In place of calculations or measurements, all entries below give a machine-learned model's estimate of what the named method would yield. Some random noise has been added.

When the Sc interstitial in the interfacial region of TiSi/SiGe(001) (remark: an idealized interface) is treated with ML-estimated r2SCAN, the segregation energy (final minus initial energy as the dopant leaves the semiconductor interior for the best interface site) is about -2.3 eV.
The value we adopt for the ML-estimated r2SCAN interface segregation energy (lowest-energy interface site minus semiconductor bulk site) of the B_i defect at the interface of Pd3B (relaxed from COD 1511295) on Si(001) (remark: an idealized interface) is about -3.4 eV.
ML-estimated r2SCAN puts the interfacial dopant segregation energy for interstitial F at the interface between amorphous Y2O3 and SiGe(001) (remark: an idealized interface; a learned potential made the glass) at -2.2 eV.
For interstitial Ti placed at the PdGe-on-Ge(001) interface (remark: an idealized interface), the ML-estimated r2SCAN interfacial segregation energy is about -2.58 eV.
With ML-estimated r2SCAN, the segregation energy (best interface site versus semiconductor bulk, negative values favour pile-up) for As substituting for Si located at the Si(001)/WNi4 (relaxed from COD 1523560) boundary (remark: an idealized interface) is -0.9 eV.
The minimum segregation energy (interface minus semiconductor interior, at the most favourable site) that ML-estimated r2SCAN assigns to the Mn_i defect at the interface of Sb on Si(111) (remark: an idealized interface) is about -1.05 eV.
The ML-estimated r2SCAN functional places the segregation energy (negative when the best interface site is more stable than a site inside the semiconductor) for Zn at a site normally held by Si at the Ti2Pd/Si(110) interface (remark: an idealized interface) at -2.1 eV.
The value we adopt for the ML-estimated r2SCAN interface segregation energy of the Li interstitial at the junction of Sr and Si(001) (remark: an idealized interface) is -0.4 eV.
Evaluating the dopant segregation energy (positive if the dopant prefers the semiconductor interior to every interface site) for As on a host lattice site at the interface of SiGe(001) with an overlayer of Gd (remark: an idealized interface) with ML-estimated r2SCAN gives -2.87 eV.
